ML-r²SCAN+rVV10 gives a NiS(11-20) (R3m)/KH(100) (Fm-3m) junction (remark: this method failed a lab check) a work per unit area to separate the interface into two free surfaces of 0.51 J/m².

ML-r2SCAN gives In9As8N (P1, #1) a bulk modulus B of 61 GPa.

ML-r²SCAN+rVV10 predicts that BiTe2Se6 (C2/m, #12) (remark: without LO-TO splitting) has a highest optical phonon frequency at Γ of 224 cm⁻¹.

ML-HSE06 gives PtNbO3N (P21/c) a high-frequency dielectric constant of 8.3.

ML-r2SCAN predicts that HfZr on amorphous Al2O3 with 2 O/nm² between them (remark: a learned potential made the glass; this method failed a lab check) has an EWF of 3.66 eV.

ML-r²SCAN+rVV10 with HSE06 band edges gives YPtSb(110) (F-43m)/CdS(10-10) (P6_3mc) a ΔE_v (YPtSb relative to CdS) of 2.17 eV.

ML-r²SCAN+rVV10 predicts that AgGe3Te4 (Pm-3m, #221) has a bulk modulus B of 58 GPa.

an ML model of a dielectric-dependent hybrid + spin-orbit coupling gives the β-Al0.5In0.25Ga1.25O3–β-Al1.25In0.25Ga0.5O3 heterointerface on β-Ga2O3(001) (remark: this method failed a lab check) a ΔE_v (β-Al0.5In0.25Ga1.25O3 relative to β-Al1.25In0.25Ga0.5O3) of 0.29 eV.

ML-r2SCAN predicts that amorphous ZrO2 with a BaMo overlayer (remark: a learned potential made the glass; this method failed a lab check) has an EWF of 3.56 eV.

ML-r2SCAN gives Ba2Cd5Ag2Au2 (R3m, #160) a formation energy of -0.35 eV atom⁻¹.

ML-r²SCAN with hybrid band edges gives an amorphous Si0.9Al0.1O0.43N1.01/4H-SiC gate stack (remark: a learned potential made the glass; this method failed a lab check) a ΔE_c (Si0.9Al0.1O0.43N1.01 minus 4H-SiC) of 1.76 eV.

ML-r2SCAN gives LaAuOS (Cmme, #67) (evaluated at temperature T = 300 K) a phonon thermal conductivity of the isotopically pure crystal of 4.1 W/m·K.

ML-r2SCAN gives yttrium fluoride (Pnma, #62) a shear elastic modulus of 56 GPa.

ML-r2SCAN predicts that ErAu2Al2 (C2/m, #12) has a plasma frequency of 4.92 eV.

ML-r2SCAN predicts that amorphous Ga74Hf19Al7 oxide (remark: a learned potential made the glass) has a static k value of 12.5.

ML-r²SCAN+rVV10 predicts that Y4Zr3O12 (C2/m, #12) has an average LTC at 300 K excluding isotope scattering, from r2SCAN Boltzmann transport calculations of 7.0 W/m·K.

an ML model of a learned potential predicts that a-Si–Sr–Ti–O–N (29.2 at.% Si, 6.8 at.% Sr, 1.9 at.% Ti, 48.5 at.% O and 13.7 at.% N) has a specific mass of 2.91 g/cc.

ML-r²SCAN+rVV10 gives a-GeAsSe (atomic ratio Ge:As:Se = 5:35:60) (remark: a learned potential made the glass) a formation energy per atom of -0.06 eV atom⁻¹.

ML-r2SCAN predicts that lead metatantalate (Pm, #6) has a shear elastic modulus of 70 GPa.

ML-r²SCAN+rVV10 predicts that a film of Sr(111) on B-ended W2B(001) (CuAl2 structure) (remark: this method failed a lab check) has a reversible work per unit area to separate the interface into two free surfaces of 2.18 J/m².

ML-r²SCAN+rVV10 with HSE06 band edges predicts that 1L ZrNCl supported on Ru(10-10) (remark: this method failed a lab check) has an n-SBH of 0.09 eV.

ML-DD-RSH-CAM predicts that a Li atom occupying a Sr lattice site (Li_Sr) in strontium selenite (P2_1/m, #11) (remark: further charges may be stable) has a trap level E_t − E_v (0/+) of 0.73 eV.

ML-r²SCAN+rVV10 with HSE06 band edges gives Pm-3m ScPt(110) on I41/amd Mg2NF(101) (remark: this method failed a lab check) an n-SBH of 1.48 eV.

an ML model of an optimally tuned hybrid with spin-orbit coupling predicts that AgCd2GaSe4 (I-42m) has an estimated energy band gap of 1.72 eV.